crystal, space group, method, remark, result
Gd3BiO4Cl4, Amm2, ML-r2SCAN meta-GGA, -, high-frequency dielectric constant ε∞ 4.33
amorphous (In2O3)0.86(P2O5)0.14, -, ML-r2SCAN+rVV10, a learned potential made the glass, mass density 6.30 g cm⁻³